film of Sc3Ru on amorphous hafnium oxide; ML-r2SCAN (remark: a learned potential made the glass); unrelaxed work of separation: 3.73 J/m²
P42/mnm RuO2(110) on R3m GeTe(11-20); ML-r2SCAN+rVV10 with HSE06 band edges (remark: this method failed a lab check); barrier height ΦBn: 0.70 eV
C6H4BO2Cl (P4_2/nnm); ML-r2SCAN+rVV10; valence-band hole effective mass: 4.1 m₀
Ba2NaMg2WN5 (Ibam); ML-r2SCAN; formation energy: -0.94 eV atom⁻¹
InCr2As4 (P4/m); ML-r2SCAN; ωp: 2.24 eV
GeIrSe (P2_1), substitutional Zn on the Se site, defect formation energy minimized over growth conditions; ML-r2SCAN with HSE06 band edges (remark: further charges may be stable); energy of defect formation with the Fermi level at the gap centre: 2.12 eV
scheelite hafnium germanate, temperature: 300; ML-r2SCAN; isotope-pure κph at T = 300 K, averaged over directions (BTE, r2SCAN): 13.0 W/mK
Ga16Ag15Bi32Te3RuPb3 (C2); ML-r2SCAN+rVV10; G-modulus: 17.4 GPa